Predictions of a model fitted to DFT (not first-principles results)

ML-r2SCAN+rVV10 shifted to the HSE06 gap gives Cl$_{4}$Y in #12 a refractive index at 589 nm of 1.72.